{"compound": "lead palladium fluoride PbPdF₆", "space_group": "P2₁/m", "system": "(011) facet", "method": "ML-r2SCAN", "energy of occupied surface states above the valence band maximum [eV]": 0.286}
{"compound": "(010) wolframite-type GaNbO₄ surface", "method": "ML-r2SCAN", "energy of occupied surface states above the valence band maximum [eV]": 0.159}
{"compound": "Sc2Ge2Te5", "space_group": "P1", "system": "(1-21) surface", "method": "ML-r2SCAN", "energy of occupied surface states above the valence band maximum [eV]": 0.141}
{"compound": "Cs2KAs", "space_group": "F-43m", "system": "(100) surface", "method": "ML-r2SCAN", "energy of occupied surface states above the valence band maximum [eV]": 0.133}
{"compound": "strontium molybdenum oxide Sr₃MoO₆", "space_group": "P2₁/c", "system": "(010) facet", "method": "ML-r2SCAN", "energy of occupied surface states above the valence band maximum [eV]": 0.86}
{"compound": "barium holmium selenide BaHo₂Se₄", "space_group": "Pnma", "system": "(001) facet", "method": "ML-r2SCAN", "energy of occupied surface states above the valence band maximum [eV]": 0.141}
{"compound": "Ra3CaO4", "space_group": "Cmmm", "system": "(201) surface", "method": "ML-r2SCAN", "energy of occupied surface states above the valence band maximum [eV]": 0.153}
{"compound": "(011̄) SrCa₂(PO₄)₂ surface", "space_group": "P1̄", "method": "ML-r2SCAN+U", "energy of occupied surface states above the valence band maximum [eV]": 0.348}
{"compound": "(011̄2) Ba₂CaC₆O₆N₆ surface", "space_group": "R3̄", "method": "ML-r2SCAN", "energy of occupied surface states above the valence band maximum [eV]": 0.516}
{"compound": "CsMoO₃(IO₃)", "space_group": "Pna2₁", "system": "(120) facet", "method": "ML-r2SCAN", "energy of occupied surface states above the valence band maximum [eV]": 0.306}
{"compound": "(101̄1) Na₁₁PoIr₇O₂₆ surface", "space_group": "R3̄", "method": "ML-r2SCAN", "energy of occupied surface states above the valence band maximum [eV]": 0.167}
{"compound": "sodium magnesium aluminum hydride Na₄Mg₇Al₂H₂₄", "space_group": "P1", "system": "(113̄) facet", "method": "ML-r2SCAN", "energy of occupied surface states above the valence band maximum [eV]": 0.254}
{"compound": "iron tantalum oxide FeTa₃O₉", "space_group": "P2₁/m", "system": "(101̄) facet", "method": "ML-r2SCAN", "energy of occupied surface states above the valence band maximum [eV]": 0.55}
{"compound": "barium silver nickel fluoride BaAg₂NiF₆", "space_group": "P2₁/c", "system": "(101̄) facet", "method": "ML-r2SCAN+U", "energy of occupied surface states above the valence band maximum [eV]": 0.166}
{"compound": "(110) ZrSiO₄ surface", "space_group": "F4̄3m", "method": "ML-r2SCAN", "energy of occupied surface states above the valence band maximum [eV]": 1.17}
{"compound": "magnesium vanadium nitride Mg₅VN₅", "space_group": "Pbcm", "system": "(120) facet", "method": "ML-r2SCAN", "energy of occupied surface states above the valence band maximum [eV]": 0.378}